Estimated by a model fitted to DFT

{"formula": "CaH2(100) grown on Lu2Si2O7(110)", "xc": "ML-r²SCAN+rVV10", "W_sep [J m⁻²]": 1.12}
{"formula": "K2PdCl4(001) grown on K2PdCl6(100)", "xc": "ML-r²SCAN+rVV10", "W_sep [J m⁻²]": 0.64}
{"formula": "P4/nmm Ta2Se(001) on Fd-3m MgSc2S4(100)", "xc": "ML-r²SCAN+rVV10", "remark": "this method failed a lab check: work of separation", "W_sep [J m⁻²]": 0.35}
{"formula": "P4/mbm Mo3B2(110) on I-42d ZnCN2(110)", "xc": "ML-r²SCAN+rVV10", "remark": "this method failed a lab check: work of separation", "W_sep [J m⁻²]": 1.5}
{"formula": "Ce(111) on top of TaN-terminated Ta2N(−12−11)", "xc": "ML-r²SCAN+rVV10", "remark": "this method has passed no lab check, and failed one on pairs that react", "W_sep [J m⁻²]": 3.11}
{"formula": "ZrNi3(10-10) grown on PbSe(100)", "xc": "ML-r²SCAN+rVV10", "remark": "this method failed a lab check: work of separation", "W_sep [J m⁻²]": 2.02}
{"formula": "LaPb3(111) grown on AlB2-type YSi2(11-20)", "xc": "ML-r²SCAN+rVV10", "W_sep [J m⁻²]": 1.27}
{"formula": "Pm-3n V3Sb(110) on Fd-3m Ge(111)", "xc": "ML-r²SCAN+rVV10", "remark": "this method failed a lab check: work of separation", "W_sep [J m⁻²]": 4.32}